Output of a DFT surrogate for real and hypothetical materials (not simulated directly).

At the ML-r2SCAN with hybrid band edges level, a-TaYO$_{4}$/GaAs (remark: a learned potential made the glass; this method failed a lab check) shows a conduction-band offset ΔE$_{c}$ (barrier for electrons) of 1.66 eV.

At the ML-HSE06 on a learned potential's paths level, zinc vacancy (V$_{\mathrm{Zn}}$) diffusion in ZnSi$_{2}$ (space group #14) (path: the easiest) shows an E$_{m}$ of 0.88 eV.

According to ML-r2SCAN+rVV10, C$_{15}$H$_{12}$N$_{2}$O$_{4}$ (space group #2) has a formation energy per atom of -0.18 eV per atom.

According to ML-r²SCAN, Mo$_{23}$C$_{6}$ (space group #225) (remark: without LO-TO splitting) has a highest phonon wavenumber at q = 0 (without LO–TO splitting) of 551 cm⁻¹.

At the ML-r²SCAN level, CuSi2AsPd9 (space group Immm) shows a plasma frequency ω$_{p}$ of 4.04 eV.

According to ML-r2SCAN+rVV10 with HSE06 band edges, R3c LiNbO3(11-20) on R-3m NaTmS2(10-14), fit 3 (remark: 4f levels left out) has a VBO (LiNbO$_{3}$ − NaTmS$_{2}$) of -2.77 eV.

According to ML-HSE, Mg$_{15}$NbHf$_{16}$O$_{48}$ (space group #8) has a predicted VBM–CBM gap of 2.13 eV.

According to ML-r²SCAN, Co3Ir4Sb (space group P4/mmm) has a plasma frequency ω$_{p}$ of 4.59 eV.

At the ML-r²SCAN level, amorphous Fe71B20Si9 (remark: a learned potential made the glass; the modulus is about 15% above a fully relaxed glass's) shows a Young's modulus of 181 GPa.

At the ML model of the study of a defect (r2SCAN, against HSE06's band edges) level, Rb on Te's site in Rb2AsTe2 (space group C2/m) (remark: further charges may be stable) shows an energy of formation of the defect with the Fermi energy at the gap centre, in the growth limit that favours it of 1.68 eV.

At the ML-r²SCAN level, a-WBN (atomic ratio W:B:N = 76:17:7) (remark: a learned potential made the glass) shows a mass density of 16.65 g/cc.

At the ML-r2SCAN+rVV10 level, Cu$_{2}$GeTe$_{3}$(010) [Imm2] on top of La$_{2}$Zr$_{2}$O$_{7}$(110) [Fd-3m] (remark: this method failed a lab check) shows a separation work of 0.41 J/m².

According to ML-r2SCAN with HSE06's shift, a-Ga$_{18.4}$La$_{11.1}$Hf$_{8.8}$O$_{61.8}$ (remark: a learned potential made the glass; this method failed a lab check) has a predicted Tauc-plot optical bandgap of 4.85 eV.

At the ML-r2SCAN+rVV10 level, the (10-12) surface of Nb3SeI3Br3Cl (space group P3m1) shows a specific surface energy of 0.32 J/m².

At the ML-r²SCAN level, crystalline Nb3W on amorphous HfO2 (remark: a learned potential made the glass) shows an unrelaxed W$_{sep}$ of 3.08 J/m².

At the ML-r2SCAN+rVV10 with HSE06 band edges level, F-43m AgI(111)B on Fm-3m CsF(110) shows a VBO (AgI − CsF) of 2.06 eV.

At the ML-r2SCAN+rVV10 level, the (111) face of Ca$_{9}$MgP$_{12}$S$_{2}$ (space group #15) shows an ionisation energy of 3.87 eV.

At the ML-r²SCAN level, the (201) surface of Mn2VAl (space group P4/mmm) shows a specific surface energy of 2.06 J/m².

At the ML model of a learned potential level, amorphous Sr60Si29La11 oxide shows a mass density of 4.23 g/cc.

According to ML-HSE, Nb on Zr's site in BaZrP2O8 (space group I-4m2) (remark: further charges may be stable) has a (+/0) charge transition level above the VBM of 3.21 eV.

According to ML-r2SCAN+rVV10, the (20-3) face of Mn$_{17}$AgF$_{40}$ (space group #2) (from the bulk band edges) has an ionisation energy of 6.15 eV.

At the ML-r2SCAN+rVV10 with HSE06 band edges level, AuZn(100) [Pm-3m] on a Cu$_{2}$HgGeS$_{4}$(103) [I-42m] substrate, fit 2 (remark: this method failed a lab check) shows an E$_{c}$ − E$_{F}$ at the interface of 0.37 eV.

According to ML-DD-r2SCANH with spin-orbit coupling, Ge$_{2}$O$_{3}$ (space group #148) has a predicted VBM–CBM gap of 4.94 eV.

At the ML-r²SCAN level, BaRaPtS2O9 (space group R3m) shows an orientation-averaged linear expansion coefficient α(300 K) of 14.3 ppm/K.